Surrogate-model predictions

When the fluorine-oxygen pair (F_P–O_P) in zinc-blende InP is calculated with ML-predicted HSE, the E_bind for F_P (q = 0) + O_P (q = +1) -> (F_P–O_P) (q = +1) (positive means attraction) is 0.76 eV.
When the magnesium-nickel pair (Mg_C–Ni_i) in diamond (C) is calculated with estimated HSE, the E_bind for Mg_C (q = -1) + Ni_i (q = +1) -> (Mg_C–Ni_i) (q = 0) (positive means attraction) is 4.17 eV.
When the tin-hydrogen pair (Sn_Al–H_i) in alpha-Al2O3 is calculated with ML-estimated HSE, the E_bind for Sn_Al (q = +1) + H_i (q = +1) -> (Sn_Al–H_i) (q = +2) (positive means attraction) is -0.33 eV.
When a nitrogen divacancy (V_N–V_N) in wurtzite AlN (space group P6_3mc, no. 186) is calculated with surrogate HSE, the E_bind for V_N (q = -1) + V_N (q = -1) -> (V_N–V_N) (q = -2) (positive means attraction) is 0.97 eV.
When the manganese-vacancy pair (Mn_La–V_La) in hexagonal La2O3 is calculated with estimated HSE, the E_bind for neutral pair from neutral constituents (positive means attraction) is 1.39 eV.
We ran ML-HSE on the calcium-nickel pair (Ca_Ga–Ni_i) in wurtzite GaN and found that its E_bind for Ca_Ga (q = -1) + Ni_i (q = 0) -> (Ca_Ga–Ni_i) (q = -1) (positive means attraction) is 0.33 eV.
When the chromium-sodium pair (Cr_i–Na_i) in h-BN (space group P6_3/mmc, no. 194) is calculated with surrogate HSE, the E_bind for Fermi energy at the valence band edge (positive means attraction) is -1.53 eV.
We ran surrogate HSE on the magnesium-hydrogen pair (Mg_Zn–H_i) in zinc-blende ZnSe and found that its E_bind for neutral pair from neutral constituents (positive means attraction) is 0.06 eV.
When the aluminum-vacancy pair (Al_Hf–V_Hf) in ordered Hf0.5Zr0.5O2 (space group Pc, no. 7) (an ordered alloy) is calculated with surrogate HSE, the E_bind for neutral pair from neutral constituents (positive means attraction) is 1.15 eV.
When the sodium-titanium pair (Na_Hf–Ti_Hf) in ferroelectric orthorhombic HfO2 is calculated with ML-HSE, the E_bind for neutral pair from neutral constituents (positive means attraction) is 0.52 eV.
We ran surrogate HSE on the beryllium-carbon pair (Be_Ca–C_i) in fluorite CaF2 and found that its E_bind for Be_Ca (q = 0) + C_i (q = +4) -> (Be_Ca–C_i) (q = +4) (positive means attraction) is 2.15 eV.
When the cadmium-sodium pair (Cd_W–Na_i) in 2H-WSe2 is calculated with ML-estimated HSE, the E_bind for Cd_W (q = -2) + Na_i (q = +1) -> (Cd_W–Na_i) (q = -1) (positive means attraction) is 0.91 eV.
We ran estimated HSE on the phosphorus-cobalt pair (P_Si–Co_i) in 4H-SiC (space group P6_3mc, no. 186) and found that its E_bind for Fermi energy at the valence band edge (positive means attraction) is -1.14 eV.
When Se on Si's site next to interstitial Cr in diamond cubic Si (space group Fd-3m) is calculated with ML-HSE, the E_bind for Fermi energy at the conduction band edge (positive means attraction) is 0.98 eV.
We ran ML-predicted HSE on a bromine-on-arsenic substitution complexed with a rhenium-on-gallium substitution in GaAs (gallium arsenide) and found that its E_bind for Br_As (q = +2) + Re_Ga (q = -1) -> (Br_As–Re_Ga) (q = +1) (positive means attraction) is 1.09 eV.
We ran estimated HSE on the magnesium-cobalt pair (Mg_Ga–Co_i) in β-Ga2O3 (space group C2/m, no. 12) and found that its E_bind for Mg_Ga (q = -1) + Co_i (q = +2) -> (Mg_Ga–Co_i) (q = +1) (positive means attraction) is 1.11 eV.